{"compound": "BaPr2CuO5", "space_group": "#71", "method": "ML-r2SCAN+U", "hole effective mass [m_0]": 2.46}